Learned estimates of DFT results for possibly hypothetical materials (not first-principles results).

ML-r2SCAN+rVV10 with HSE06 band edges run on AgBr(100) on cubic C(110) finished: valence band offset (AgBr relative to C) = 0.93 eV
ML-r2SCAN+rVV10 with HSE06 band edges run on R-3c Cr2O3(10-11) on Fm-3m K2S(111) finished: valence band offset (Cr2O3 relative to K2S) = -0.64 eV
ML-r2SCAN+rVV10 with HSE06 band edges run on HgCdO2(100) on ScTaO4(11-1) finished: valence band offset (HgCdO2 relative to ScTaO4) = 0.87 eV
ML-r2SCAN+rVV10 with HSE06 band edges run on CaWO4(001) on GaP(100) finished: valence band offset (CaWO4 relative to GaP) = -4.21 eV
ML-r2SCAN+rVV10 with HSE06 band edges run on LiAlSi(100) on Sr2TiO4(001) finished: valence band offset (LiAlSi relative to Sr2TiO4) = 3.40 eV
ML-r2SCAN+rVV10 with HSE06 band edges run on Na3OCl(100) on Rb2TeCl6(100) finished: valence band offset (Na3OCl relative to Rb2TeCl6) = 0.61 eV
ML-r2SCAN+rVV10 with HSE06 band edges run on Ca3SnO(110) on CdTe(110) finished: valence band offset (Ca3SnO relative to CdTe) = 1.67 eV
ML-r2SCAN+rVV10 with HSE06 band edges run on CaS(100) on Ba2SnO4(001) finished: valence band offset (CaS relative to Ba2SnO4) = 1.38 eV